Predictions of a model fitted to DFT for materials that may not exist:

ML-r²SCAN with HSE06 band edges predicts that the mercury vacancy (V_Hg) in monoclinic ordered Mg₀.₆Hg₀.₄Se [C2] (at the chemical potential limit most favorable to the defect) (remark: further charges may be stable) has a formation energy with Fermi level in mid gap of 1.83 eV.
an ML model of the study of a defect (r²SCAN, against HSE06's band edges) predicts that a zinc interstitial (Znᵢ) in trigonal TiAl₂La₂SrO₉ [P3c1] (remark: further charges may be stable) has a defect's formation energy in mid-gap, under the growth that favours it of 3.81 eV.
ML-r²SCAN+rVV10 with HSE06 band edges predicts that chlorine on the sulfur site (Cl_S) in triclinic NbS₃ [P1̄] (at the chemical potential limit most favorable to the defect) (remark: further charges may be stable) has a formation energy with Fermi level in mid gap of 1.09 eV.
ML-r²SCAN with HSE06 band edges predicts that Cu on Mg's site in MgS [F-43m] (in the growth that favours it most) (remark: further charges may be stable) has a formation energy with Fermi level in mid gap of 0.64 eV.